The numbers that follow are not calculations or measurements: all are machine-learned estimates of what the specified method would give. Some random noise has been added.

For the segregation energy (dopant energy at the best interface site minus that inside the semiconductor) of the Mn_i defect placed at the BaSi6-on-Si(001) interface (remark: an idealized interface), ML-predicted r2SCAN yields -0.2 eV.
Based on ML-predicted r2SCAN+rVV10, the interfacial work of separation for Co(0001) in contact with CrB-type VB(111) across an interface containing H at a dose of 1.4e15 cm^-2 (remark: this method has passed no lab check, and failed one on pairs that react) is estimated at about 2.8 J/m2.
Next is the first-neighbour pair formed by the Mn-on-Ca substitution and an extra Ru atom between lattice sites in fluorite CaF2, where ML-predicted HSE06 puts the neutral-pair binding energy (positive when the pair is more stable than its separate neutral parts) at about 3.5 eV.
The short answer is that the ML-predicted r2SCAN interface segregation energy (referenced to the dopant inside the semiconductor, negative if the best interface site attracts it) for a single O interstitial at the junction of ZrGe and Si(001) (remark: an idealized interface) is -0.8 eV.
When Sb on the P sublattice with substitutional F on the P site as its nearest neighbour in GaP is treated with ML-predicted HSE06, the pair stabilization energy (energy saved by combining two neutral defects into a neutral complex) is about 0.27 eV.
For the S-on-As substitution paired with one Ti atom in an interstitial position at nearest-neighbour distance in zinc-blende BAs, the complex binding energy (sum of the two neutral formation energies minus that of the neutral pair) expected from ML-predicted HSE06 is 0.9 eV.
The ML-predicted r2SCAN functional places the interface segregation energy (referenced to the dopant inside the semiconductor, negative if the best interface site attracts it) for an interstitial Na atom placed at the EuSi2 (ThSi2 type)-on-Si(001) interface (remark: an idealized interface) at about -1.9 eV.
For a single Ni interstitial and the Nb-on-Si substitution in adjacent positions in the Si lattice, the pairing energy (isolated neutral defects minus neutral pair, positive if bound) at the ML-predicted HSE06 level of theory is 0.81 eV.
Based on ML-predicted r2SCAN, the interfacial segregation energy (energy at the preferred interface site, taking the semiconductor interior as zero) for the Pt interstitial at the interface that Si(001) forms with NbIr (relaxed from COD 2310164) (remark: an idealized interface) is estimated at about -2.8 eV.
This section concerns the Se monovacancy and Cu substituting for W side by side in WSe2 (P63/mmc), whose association energy (energy released on pairing, with all species neutral) in ML-predicted HSE06 is about 1.3 eV.
